Machine-learning estimates for known or invented materials (not simulated directly)

ML-DFT-r2SCAN run on Ti2GaAs (No. 11), (100) surface finished: workfunction = 4.33 eV
an ML model of a dielectric-dependent hybrid with spin–orbit coupling run on LaScO3/BaHfxTi1−xO3 (x = 0.25) heterojunction grown on KTaO3(001) (remark: this method failed a lab check) finished: valence-band edge of LaScO3 above that of BaHf0.25Ti0.75O3 = 0.00 eV